Ba2Al2Se5 (space group I-42m, tetragonal) | ML-r2SCAN (remark: without LO-TO splitting) | highest zone-center phonon frequency 416 cm⁻¹
Ti2NbV2B6 (space group Fmm2, orthorhombic) | ML-r2SCAN (remark: without LO-TO splitting) | highest zone-center phonon frequency 782 cm⁻¹
Li2CaMgBi2 (space group Pmc21, orthorhombic) | ML-r²SCAN+rVV10 (remark: without LO-TO splitting) | highest zone-center phonon frequency 338 cm⁻¹
Y6Ta2In9Si6C (space group C2/m, monoclinic) | ML-r2SCAN (remark: without LO-TO splitting) | highest zone-center phonon frequency 539 cm⁻¹